Compound & Space group & Case & Method & Remark & Result \\
\hline
Rh$_2$Ca$_3$O$_6$ & I4/mmm & - & ML-r2SCAN0 & - & predicted band gap 1.97 eV \\
K2La2YSb5S11 & P21 & - & ML-DFT-r2SCAN & - & high-frequency dielectric constant 7.62 \\
NaLiF2 & Pm-3m & - & ML-DFT-r2SCAN & without LO-TO splitting & highest optical phonon frequency at Γ 326 1/cm \\
MoZr$_3$N$_6$ & Pna2$_1$ & N on the Mo site, defect formation energy minimized over growth conditions & ML-r2SCAN with HSE06 band edges & further charges may be stable & formation energy ΔE$_f$ with the Fermi level at the center of the bandgap 6.07 eV \\
Hf–Lu–O glass (31.1 at.% Hf, 2.7 at.% Lu and 66.2 at.% O) & - & - & ML-r2SCAN+rVV10 & a learned potential made the glass & energy of formation -3.74 eV atom⁻¹ \\
AlLiCs$_2$F$_6$ & P-3m1 & - & ML-DFT-r2SCAN & - & E$_f$ -3.45 eV atom⁻¹ \\
Y$_2$SiRh$_8$ & P4/mmm & - & ML-DFT-r2SCAN & - & K$_0$ 186 GPa \\
P63/mmc Ti2GaC(0001) on R-3 BaSnF6(01-12) & - & - & ML-r2SCAN+rVV10 with HSE06 band edges & this method failed a lab check & Φ$_{Bn}$ 0.81 eV \\